These notes report only estimates from a machine-learned model of what the named methods would give, not calculations or measurements. Some random noise has been added.

At the ML-HSE06 level, the binding energy (positive if they attract) (between neutral defects) for the complex formed by a silver substitutional and a bismuth substitutional in diamond-cubic germanium (Fd-3m) is about 1.3 eV.
For reference, the ML-HSE06 pair binding energy (positive if bound) for neutral defects for the Au-Zr pair (Au(Ge)–Zr(i)) in zinc blende GeSi (alloy in an ordered configuration) is about 2.20 eV.
Using ML-HSE06, we find that the binding energy of the complex (isolated defects minus complex) for neutral pair from neutral constituents for a ruthenium–lithium defect pair (Ru_i–Li_Si) in zinc-blende SiGe (ordered alloy structure) is 2.3 eV.
The short answer is that the ML-HSE06 trap binding energy (last interstitial only, all species neutral, positive if trapped) for an extra F atom between lattice sites bound to the dopant-decorated vacancy Ge2V in diamond cubic Si (Fd-3m) is 2.7 eV.
For diamond cubic silicon containing the B interstitial attached to a single Ga2V defect (remark: all defects neutral), the interstitial trapping energy expected from ML-HSE06 is 5.8 eV.
For reference, the ML-HSE06 binding energy (positive if they attract) (between neutral defects) for the nickel-sodium pair (Ni_i–Na_i) in zinc-blende Si0.5Ge0.5 (chemically ordered alloy) is 1.1 eV.
We consider a vacancy with three Bi on neighbouring lattice sites in diamond-cubic germanium after capturing the B_i defect (remark: all defects neutral), for which the ML-HSE06 stepwise interstitial binding energy is 2.6 eV.
For the interstitial trapping energy for a monovacancy with two C substituted in its first shell in diamond-cubic Ge (Fd-3m) with vanadium at an interstitial site attached (remark: all defects neutral), the ML-HSE06 value is 5.0 eV.
